Surrogate-model predictions

InGaZnO4 [P2/m], H_i defect next to substitutional Ag on the Ga site, an ordered alloy; ML-estimated HSE06; binding energy when E_F lies at mid-gap 1.31 eV
β-Ga2O3, interstitial Ni in the first coordination shell of B on the Ga sublattice; ML-predicted HSE06; pair binding energy (B_Ga(0) + Ni_i(+1) → B_Ga–Ni_i(+1)) 0.71 eV
diamond cubic Si [Fd-3m], Au at a site normally held by Si directly beside the Ag-on-Si substitution; estimated HSE06; neutral complex dissociation energy 1.72 eV
HfO2 [Pca21], Zr_Hf substitutional defect paired with the W-on-Hf substitution at nearest-neighbour distance; ML-predicted HSE06; stabilization energy of the pair in W_Hf(-3) + Zr_Hf(0) → W_Hf–Zr_Hf(-3) 0.14 eV
hexagonal La2O3, N on the O sublattice adjacent to Sb substituting for La; ML-HSE06; binding energy in the neutral charge state 1 eV
theta-Al2O3, Sn on the Al sublattice and N substituting for O on neighbouring sites; ML-HSE06; neutral binding energy 4.02 eV
β-Si3N4, gallium in place of one silicon atom next to sulfur on the nitrogen site; ML-HSE06; charge-conserving binding energy for Ga_Si(0) + S_N(+1) → Ga_Si–S_N(+1) 0.62 eV
monoclinic ZrO2, Ba occupying one Zr site directly beside a single Re atom replacing Zr; ML-HSE06; binding energy when E_F lies at the conduction band's bottom -0.46 eV
zinc-blende InP, 1NN complex of substitutional Zn on the In site with a single C atom replacing In; ML-estimated HSE06; binding energy (positive if they attract) (between neutral defects) 1.68 eV
bulk 2H-MoS2, Ni at a Mo site paired with an extra, interstitial Li atom; ML-HSE06; reaction energy gain for Ni_Mo(-2) + Li_i(+1) → Ni_Mo–Li_i(-1) 1.04 eV
tetragonal SrTiO3 [I4/mcm], nearest-neighbor pair of Hf in place of one Sr atom and a Fe atom occupying a Ti site; ML-predicted HSE06; binding energy (positive if they attract) (between neutral defects) 2.88 eV
C [Fd-3m], nearest-neighbour configuration of an extra N atom between lattice sites and Bi at a site normally held by C; ML-predicted HSE06; pair binding energy for a Fermi level at the valence band's top -0.07 eV
4H-SiC, Ga_Si-Sn_Si pair; ML-predicted HSE06; binding energy when E_F lies at the conduction band's bottom -0.06 eV
wurtzite GaN, Y occupying one Ga site directly beside one Ga atom in an interstitial position; estimated HSE06; stabilization energy of the pair in Y_Ga(0) + Ga_i(+1) + 2 e⁻ → Y_Ga–Ga_i(-1) 0.54 eV
GaSb-I, missing gallium atom beside a copper atom occupying a gallium site; ML-HSE06; binding energy when E_F lies at the valence band's top 0.53 eV
HfZrO4 [Pc], Be on Hf's site next to Sr on Hf's site, an ordered alloy; ML-predicted HSE06; equilibrium binding energy at the conduction band's bottom -0.04 eV
rutile SnO2, one Fe atom in an interstitial position and Ga occupying one Sn site side by side; estimated HSE06; binding energy evaluated at the valence band's top 0.99 eV
bixbyite Sc2O3, Ag replacing a Sc atom paired with a vacant O site; ML-predicted HSE06; pair binding energy at total charge -2 1.11 eV
2H-WSe2 [P63/mmc], nearest-neighbor pair of a V_W vacancy and Ti at a W site; ML-HSE06; binding energy associated with Ti_W(-1) + v_W(-1) → Ti_W–v_W(-2) 0.56 eV
wurtzite ZnO, Li_Zn-Mn_i pair; surrogate HSE06; reaction energy gain for Li_Zn(-1) + Mn_i(+4) → Li_Zn–Mn_i(+3) 2.98 eV
zinc-blende CdTe [F-43m], Si on Cd's site next to interstitial Cu; surrogate HSE06; binding energy of the complex formed via Si_Cd(+2) + Cu_i(+1) → Si_Cd–Cu_i(+3) -0.56 eV
zinc-blende GaAs [F-43m], Sr in place of one Ga atom beside a Be atom occupying a Ga site; estimated HSE06; binding energy (positive if they attract) (between neutral defects) 0.63 eV
wurtzite AlN, B_Al-Cd_Al complex; estimated HSE06; binding energy (positive if they attract) (Fermi level at the valence band's top) 0.25 eV
wurtzite BeO, Cl_O-Si_Be pair; ML-estimated HSE06; pair binding energy at total charge +1 0.9 eV